- Al5C3N (0001) (P63/mmc)/Ba3As2O8 (01-12) (R-3m) heterojunction: ML-r²SCAN+rVV10 with HSE06 band edges valence band offset of Al5C3N with respect to Ba3As2O8 3.6 eV